# Approximate values from a learned model for real and hypothetical materials

Crystal; Symmetry; Theory; Result
MgIn2Se4; Fd-3m; ML-r2SCAN and r2SCAN+rVV10; high-frequency dielectric constant 6.98
InCl2; Pnna; ML-r2SCAN and r2SCAN+rVV10; high-frequency dielectric constant 3.55
BaMgBeTe3; Cmcm; ML-r2SCANh; high-frequency dielectric constant 6.58
ZnGdSe2; P21/c, #14; ML-HSE06; high-frequency dielectric constant 8.9
CuPSe2; P21/c; ML-r2SCAN; electronic contribution to the dielectric constant from r2SCAN 9.8
C6H3KN8O9; P-1; ML-r2SCAN; high-frequency dielectric constant 2.85
TaYSrBaO6; P42/n, #86; ML-r2SCAN; electronic contribution to the dielectric constant from r2SCAN 4.19
SnZrMgO4; P-1, #2; ML-r2SCANh; high-frequency dielectric constant 4.46
ZnSr2Ge2O7 melilite; -; ML-r2SCAN; electronic contribution to the dielectric constant from r2SCAN 3.05
SnZn2Te4; I-4, #82; ML-r2SCAN; electronic contribution to the dielectric constant from r2SCAN 9.8
Sn2MgSr2Li2Te6; R-3m, #166; ML-r2SCAN; electronic contribution to the dielectric constant from r2SCAN 9.2
PtTe16S7O56; Pm; ML-r2SCAN; electronic contribution to the dielectric constant from r2SCAN 4.10
CuYBaSe3; Cmcm, #63; ML-r2SCAN and HSE06; high-frequency dielectric constant 6.26
Cu2CaS2; I41/amd, #141; ML-HSE06; high-frequency dielectric constant 5.77
Be2Cu2GeO5; P-1, #2; ML-HSE06; high-frequency dielectric constant 3.88
SnMgTeO6; P-31c, #163; ML-HSE06; high-frequency dielectric constant 3.46